Machine-learning estimates, not calculations

BaTi2O5(10-1) deposited on Y2Si2O7(110) by ML-estimated r²SCAN+rVV10 => work of separation 1.41 J/m²
ScGe(010) deposited on KLaO2(0001) by ML-estimated r²SCAN+rVV10 (remark: this method failed a lab check: work of separation) => work of separation 0.29 J/m²
Fm-3m Ag(111) on Fm-3m K2O(111) by ML-estimated r²SCAN+rVV10 (remark: this method failed a lab check: work of separation) => work of separation 0.48 J/m²
ZrRu(111) deposited on cubic BN(111)B by ML-estimated r²SCAN+rVV10 (remark: this method failed a lab check: work of separation) => work of separation 4.35 J/m²
Ag3PO4(110) deposited on InP(110) by ML-estimated r²SCAN+rVV10 => work of separation 1.17 J/m²
Pd2Ge(11-21) deposited on NbPd3(112) by ML-estimated r²SCAN+rVV10 => work of separation 3.33 J/m²
SrPd2(100) deposited on YNi2(100) by ML-estimated r²SCAN+rVV10 => work of separation 2.5 J/m²
Ag2BaGeS4(110) deposited on In4Sn3O12(100) by ML-estimated r²SCAN+rVV10 => work of separation 1.4 J/m²
C2/m TaSb2(001) on I4/mcm Mo5Ge3(101) by ML-estimated r²SCAN+rVV10 => work of separation 3.63 J/m²
BeS(111)A deposited on Rb2TeCl6(111) by ML-estimated r²SCAN+rVV10 => work of separation 0.47 J/m²
cubic GeTe(100) deposited on CaCl2(100) by ML-estimated r²SCAN+rVV10 => work of separation 0.26 J/m²
ScPtSb(110) deposited on CaF2(110) by ML-estimated r²SCAN+rVV10 => work of separation 0.8 J/m²
Im-3m Nb(100) on P63mc CdS(11-20) by ML-estimated r²SCAN+rVV10 (remark: this method failed a lab check: work of separation) => work of separation 2.21 J/m²
hexagonal La(0001) deposited on LaCu2(10-10) by ML-estimated r²SCAN+rVV10 => work of separation 2.86 J/m²
P-62m Pd2Si(0001) on Pm-3m PrCd(111) by ML-estimated r²SCAN+rVV10 => work of separation 2.75 J/m²
SrNbO3(100) deposited on hexagonal NbN(10-11) by ML-estimated r²SCAN+rVV10 => work of separation 3.01 J/m²
Ti2AlN(10-10) deposited on NiSb2(101) by ML-estimated r²SCAN+rVV10 => work of separation 1.49 J/m²
Ti(10-10) deposited on Ba2ZrO4(001) by ML-estimated r²SCAN+rVV10 (remark: this method failed a lab check: work of separation) => work of separation 1.85 J/m²
Ti2C(110) deposited on YNi2(110) by ML-estimated r²SCAN+rVV10 => work of separation 4.04 J/m²
CaTi2O4(001) deposited on Sc2C(0001) by ML-estimated r²SCAN+rVV10 => work of separation 2.25 J/m²
RuO2(110) deposited on VB(010) by ML-estimated r²SCAN+rVV10 => work of separation 4.76 J/m²
Pm-3m ScPt(110) on C2/m Gd3BiO3(20-1) by ML-estimated r²SCAN+rVV10 (remark: this method failed a lab check: work of separation) => work of separation 1.88 J/m²
monoclinic MoO2(100) deposited on LaRh2(111) by ML-estimated r²SCAN+rVV10 => work of separation 2.11 J/m²
GaGeTe(0001) deposited on InP(110) by ML-estimated r²SCAN+rVV10 => work of separation 0.21 J/m²